Source of all values: a machine-learned model estimating the named method's output, not calculations or measurements. Some random noise has been added.

According to ML-estimated DFT-r2SCAN, the segregation energy (negative when the best interface site is more stable than a site inside the semiconductor) for one chlorine atom in an interstitial position located at the Ge(001)/Ni3Ge boundary (remark: an idealized interface) equals -2.84 eV.
Modelling aluminum on a host lattice site at the Ti5Ge3 (Mn5Si3 type)/SiGe(110) interface (remark: an idealized interface) with ML-estimated DFT-r2SCAN, one finds that the interface segregation energy is about -0.8 eV.
The ML-estimated DFT-r2SCAN number for the segregation energy (final minus initial energy as the dopant leaves the semiconductor interior for the best interface site) of one tungsten atom in an interstitial position located at the Ge(001)/VIr3 boundary (remark: an idealized interface) is about -3.3 eV.
The table lists the ML-estimated DFT-r2SCAN interfacial segregation energy for a single sulfur atom replacing Si at the boundary between Si(110) and a film of LaIr2 (remark: an idealized interface) as -2.4 eV.
Question: For the hafnium interstitial at the interface of La on Si(110) (remark: an idealized interface), what is the interface segregation energy (referenced to the dopant inside the semiconductor, negative if the best interface site attracts it) in ML-estimated DFT-r2SCAN? Answer: -2.55 eV.
For the ZrCr2 (relaxed from COD 1524738)/Si(001) heterointerface hosting substitutional boron (remark: an idealized interface), the interfacial segregation energy expected from ML-estimated DFT-r2SCAN is -0.8 eV.
